Neural-network predictions

1. Cr4ThErP4 (Pm): ML-DFT (PBEsol) phonon-limited resistivity at 300 K 132 μΩ cm
2. AuAg4La (P-62m): ML-r2SCAN meta-GGA phonon-limited resistivity at 300 K 25.4 μΩ cm
3. Y8Ta5GaB8 (I4/mmm): ML-DFT (PBEsol) phonon-limited resistivity at 300 K 76 μΩ cm
4. Zr3Al7ZnGa8Pd4 (Pm): ML-PBEsol + spin-orbit coupling phonon-limited resistivity at 300 K 32.7 μΩ cm
5. Cu4Se3S (Pmn2_1): ML-r2SCAN meta-GGA phonon-limited resistivity at 300 K 47 μΩ cm
6. Rb2CaAg9Au6 (P-3m1): ML-r2SCAN meta-GGA phonon-limited resistivity at 300 K 10.8 μΩ cm
7. PtNi3Si4 (Pmn2_1): ML-r2SCAN meta-GGA phonon-limited resistivity at 300 K 20.2 μΩ cm
8. La5Co2Al3 (Cmcm): ML-r2SCAN meta-GGA phonon-limited resistivity at 300 K 232 μΩ cm
9. Ga2Cu3Ti3 (Pmmm): ML-DFT (PBEsol) phonon-limited resistivity at 300 K 38.4 μΩ cm
10. V4GaC3 (P63/mmc): ML-r2SCAN meta-GGA phonon-limited resistivity at 300 K 33.9 μΩ cm
11. Zr9Ni3Y (R32): ML-r2SCAN meta-GGA phonon-limited resistivity at 300 K 178 μΩ cm
12. Ti4MgN5 (Immm): ML-r2SCAN meta-GGA phonon-limited resistivity at 300 K 34.2 μΩ cm
13. WIn2CuO4 (P1): ML-r2SCAN meta-GGA phonon-limited resistivity at 300 K 37.4 μΩ cm
14. Mn3Ir2 (P2_1/m): ML-r2SCAN meta-GGA phonon-limited resistivity at 300 K 51 μΩ cm
15. Sc2PAs (P4/mmm): ML-r2SCAN meta-GGA phonon-limited resistivity at 300 K 18.9 μΩ cm
16. ZnLa3O (P2_12_12_1): ML-r2SCAN meta-GGA phonon-limited resistivity at 300 K 171 μΩ cm